the Rb2PtS2(011) (Immm)/ZnTe(110) (F-43m) interface was studied in ML-r²SCAN+rVV10 with HSE06 band edges, where its valence band offset E_v(Rb2PtS2) − E_v(ZnTe) equals 0.93 eV.